Formula & Space group & Case & Functional & Remark & Result \\
\hline
1L PtS$_2$ supported on Mo(100) & - & - & ML-r²SCAN+rVV10 with HSE06 band edges & this method failed a lab check & electron barrier 1.73 eV \\
Sr$_8$Mg$_7$SiAg$_8$Pt$_8$ & #129 & - & ML-r2SCAN & - & plasma frequency 3.45 eV \\
Cr$_2$Fe & #2 & (010) facet & ML-r2SCAN & - & work function 4.56 eV \\
AuW/amorphous ZrO$_2$ & - & - & ML-r2SCAN & a learned potential made the glass; this method failed a lab check & effective work function 4.38 eV \\
K$_3$Tl$_3$GeAs$_2$Se$_{15}$ & #4 & at a temperature of 300 K & ML-r²SCAN+rVV10 & - & isotopically pure lattice thermal conductivity 0.252 W/(m K) \\
C$_{14}$H$_{28}$N$_2$O$_4$ & #2 & - & ML-r²SCAN+rVV10 & - & energy of formation -0.33 eV per atom \\
Ca$_2$MgAu$_6$ & #164 & Au_Mg–Mg_Au double antisite, charge: 0 & ML-r2SCAN & - & energy to exchange two nearby atoms 0.50 eV \\
Ba$_2$SrTi$_2$O$_7$ & #107 & - & ML-HSE06 & - & electronic permittivity 4.61 \\
CdFe$_2$Te$_4$ & #31 & - & ML-r2SCAN & - & bulk modulus 22.8 GPa \\
Y$_4$NiAu$_3$ & #25 & - & ML-r2SCAN & - & shear modulus 23.6 GPa \\
PdIr$_3$ & #221 & (110) facet & ML-r2SCAN & - & surface energy 2.48 J/m² \\
AgBiSe$_2$ & #166 & H interstitial defect (H$_\text{i}$) & ML-HSE06 & further charges may be stable & transition level above valence band (+1/0) 0.69 eV \\